Neural-network predictions:

| Compound | Space group | System | Theory | Defect formation enthalpy ΔHf [eV] |
|---|---|---|---|---|
| Ba3In5 intermetallic | Cmcm, No. 63 | neutral missing Ba atom (VBa), barium-rich environment | ML-r²SCAN | 2.22 |
| BiRb2SbTe4 | P2/m, No. 10 | neutral missing Te atom (VTe), tellurium-rich environment | ML-r2SCAN+rVV10 | 2.06 |
| GaHg2GeN | P21/m, No. 11 | neutral missing N atom (VN), nitrogen-rich environment | ML-r²SCAN | 0.94 |
| Cs2NdY3Ag2Se8 | P-1 | neutral Se vacancy, Se-rich | ML-r2SCAN+rVV10 | 3.02 |
| Ta49Ni11Ga12 intermetallic | P422, No. 89 | neutral missing Ta atom (VTa), tantalum-rich environment | ML-r²SCAN | 0.79 |
| Zn2SiO4 | Pnma | neutral Zn vacancy, Zn-rich | ML-r²SCAN | 7.38 |
| Ba2SiS4 | P21/m, No. 11 | neutral missing Ba atom (VBa), barium-rich environment | ML-r2SCAN+rVV10 | 7.80 |
| TcB4O2N4 | P3, No. 143 | neutral missing N atom (VN), nitrogen-rich environment | ML-r²SCAN | 5.72 |